Estimates from a network trained on simulations for possibly hypothetical materials (not simulated directly).

[ML-r2SCAN shifted to the HSE06 gap] KNaNdNbO5 (P4/nmm, No. 129): η_max of an ideal 0.5 μm thick solar cell (direct transitions only) = 0.0 %
[ML-r2SCAN shifted to the HSE06 gap] low-cristobalite GaPO4: η_max of an ideal 0.5 μm thick solar cell (direct transitions only) = 0.0 %
[ML-r2SCAN+rVV10 shifted to the HSE06 gap] rubidium thallium iodide (Rb5TlI6) (C2/m, No. 12): η_max of an ideal 0.5 μm thick solar cell (direct transitions only) = 0.0 %
[ML-r2SCAN shifted to the HSE06 gap] YZr3O3N3 (I213, No. 199): η_max of an ideal 0.5 μm thick solar cell (direct transitions only) = 0.8 %